These calculated values have been blurred a little, so none is exact

Task: estimate the approximate DFT (r2SCAN) result for Te migration by the vacancy mechanism in C (space group Fd-3m) (diamond-cubic, on C's site, paired with a vacancy of C, charge 0) (remark: r2SCAN's barrier changed by -0.51 eV from the smaller supercell to the larger, so it may not be converged in the cell's size).
Answer: migration barrier for 3D percolation 10.88 eV